- orthorhombic YInTe₃ (space group Cmc2₁, #36): ML-r2SCAN+rVV10 and r2SCAN mean longitudinal polar phonon 19.5 meV